Task: estimate the ML-r2SCAN+U result for Mg₁₄TiVO₁₆ in Pmmm.
Answer: formation energy from the elements -2.96 eV/atom

Task: estimate the ML-r2SCAN+rVV10 result for C₁₆H₁₂N₂O₃ in P3m1.
Answer: effective mass of a hole (m*h) 8.1 m0

Task: estimate the ML-r2SCAN+rVV10 with HSE06 band edges result for a rhombohedral perovskite LaCuO₃ (10-14) contact on palmierite-type Ba₃P₂O₈ (0001), lattice match 2 (remark: this method failed a lab check).
Answer: n-type SBH 5.31 eV

Task: estimate the ML-r2SCAN+rVV10 result for a (001) slab of PbIr₄Te₅ in I4/mmm.
Answer: γ_surf 0.39 J/m²

Q: What does ML-r2SCAN give for crystalline TaWN2 on amorphous HfSiO4 with 2 O/nm² between them (remark: a learned potential made the glass; this method failed a lab check)?
A: The eWF is 5.47 eV.

Q: What does ML-r2SCAN+rVV10 with HSE06 band edges give for N (100) (Fd-3m) deposited on cubic Cu₃TaSe₄ (100)?
A: The valence band offset (N relative to Cu₃TaSe₄) is -3.22 eV.

Task: estimate the ML model of a learned potential result for amorphous Cu94Al6 oxide.
Answer: density 4.08 g/cm³

Task: estimate the ML-r2SCAN+rVV10 result for a body-centered cubic W (110)/cubic HoTl (100) junction, lattice match 4 (remark: this method failed a lab check).
Answer: W_sep 3.60 J/m²

Task: estimate the ML-r2SCAN+U result for ordered Na₀.₅Li₁.₅TiO₃ in Imm2.
Answer: modulus of rigidity 72 GPa

Q: What does ML-r2SCAN give for Rb₂NiH₄ in I4/mmm?
A: The conduction-band effective mass is 0.92 m0.

Q: What does ML-r2SCAN give for a Ta₂C contact on SiGe (110)?
A: The interfacial energy σ is 1.22 J/m².

Task: estimate the ML-r2SCAN+rVV10 with HSE06 band edges result for rhombohedral Bi₄Te₃ (10-14) deposited on tetragonal SnO₂ (100).
Answer: valence band offset (Bi₄Te₃ relative to SnO₂) 3.34 eV

Q: What does ML-r2SCANh give for RbWOBr4 in P-31m?
A: The εs is 8.0.

Task: estimate the ML-r2SCAN+rVV10 result for LiSbTe₅Pb₃ in P2₁.
Answer: formation energy from the elements -0.46 eV/atom

Q: What does ML-r2SCAN give for a neutral rhodium vacancy in Rh₂TeO₆ in P4₂/mnm (Rh-rich)?
A: The formation energy E_f is 3.54 eV.

Q: What does an ML model of a learned potential give for amorphous As₃₇Bi₈S₁₀Se₄₅?
A: The density is 4.31 g/cm³.

Q: What does ML-r2SCAN give for a (110) slab of yttrium disilicide in I4₁/amd?
A: The vacuum work function is 3.84 eV.

Task: estimate the ML-r2SCAN+rVV10 result for bilayer HfOCl (remark: this method failed a lab check).
Answer: work of separation W_sep 0.243 J/m²

Q: What does ML-r2SCAN give for a (100) slab of Ti₃SiN in Pm-3m?
A: The hydrogen adsorption energy calculated with the r²SCAN functional is -0.80 eV.

Task: estimate the ML-r2SCAN+rVV10 result for TeO₂ (101) covered by TiAl (101) (remark: this method failed a lab check).
Answer: W_sep 4.15 J/m²

Task: estimate the ML-r2SCAN+rVV10 result for NaLaNb12Te13As5 in Immm.
Answer: B0 64 GPa

Q: What does ML-r2SCAN+rVV10 give for a MAX-phase Zr₂InN (0001)/cubic CaS (100) junction (remark: this method failed a lab check)?
A: The W_sep is 1.23 J/m².

Q: What does ML-r2SCAN+rVV10 give for Cs₅SnAs₂P in Pnma?
A: The B0 is 16.3 GPa.

Task: estimate the ML-HSE06+D3 result for Hg5(SeH)2Se3BrF in Cm.
Answer: predicted energy band gap 1.24 eV

Task: estimate the ML-r2SCAN result for La₃Ga₁₀Pd₃Pt in Cmm2.
Answer: free-carrier plasma frequency 3.48 eV

Q: What does ML-HSE06 give for a (010) slab of lithium iron(II) arsenate in C222₁ (from the bulk band edges)?
A: The ionization potential is 6.26 eV.

Q: What does ML-r2SCAN+D4 give for Nd4SeS2 in R-3m?
A: The B0 is 68 GPa.

Q: What does ML-r2SCAN give for LS2 in Pbcn?
A: The εs is 5.13.

Task: estimate the ML-r2SCAN result for NiPtAl₆ in Fmmm.
Answer: formation energy from the elements -0.49 eV/atom

Task: estimate the ML-r2SCAN result for an AlSr gate electrode on a-ZrO₂ (remark: a learned potential made the glass).
Answer: W_sep (unrelaxed) 2.40 J/m²

Q: What does ML-r2SCAN+U and HSE06 give for Mn2SiO4 in Fd-3m?
A: The εs is 11.0.

Task: estimate the ML-r2SCAN+rVV10 with HSE06 band edges result for monolayer MoSe2 on Td-MoTe2 (remark: this method failed a lab check).
Answer: n-type SBH 0.94 eV